Estimates, from a fitted model

Columns: ML-estimated elastic constant C12 [GPa]; ML-estimated formation enthalpy [eV/atom]
Ga$_{0.008}$Al$_{0.792}$Co$_{6.32}$W$_{0.88}$: 170 -0.10
OsCd$_{4}$V: 73 0.09
Pt$_{3}$Cd: 180 -0.21
Mn$_{2.43}$Fe$_{0.47}$Ba$_{0.018}$Ca$_{0.102}$Al$_{1.98}$Si$_{3}$O$_{12}$ (Ia$\bar{3}$d): 110 -2.9
Li2PdSb0.9Sn0.1: 64 -0.68
Cd$_{2}$Ge: 38 0.01
TlBaF$_{3}$: 27 -3.1
Rh$_{0.99}$Pd$_{0.01}$: 190 0.00